Values estimated by a neural network for real and hypothetical materials:

We ran ML-r²SCAN on a-SiO2/(C,Sn)Ox/a-HfO2 (C:Sn = 75:25 in the interlayer) (remark: a learned potential made the glass; this method failed a lab check; the HfO2 is largely crystalline) and found that its Vth shift is -0.42 V. We ran ML-r²SCAN on YAu3 in Pm-3m and found that its resistivity ρ at 300 K is 14 μΩ cm. When the spinel Y2MgTe4(111) surface (from the bulk band edges) is calculated with ML-r2SCAN+rVV10, the IP is 4.9 eV. When Zn5Ti4Ta2O18 in P1 is calculated with ML-r²SCAN, the high-frequency dielectric constant ε∞ (r2SCAN) is 5.3.